| Crystal | Symmetry | Functional | K$_{0}$ [GPa] |
|---|---|---|---|
| triclinic Eu$_{2}$YZr$_{2}$Ag$_{2}$P$_{5}$ | P1 | ML-r²SCAN | 81 |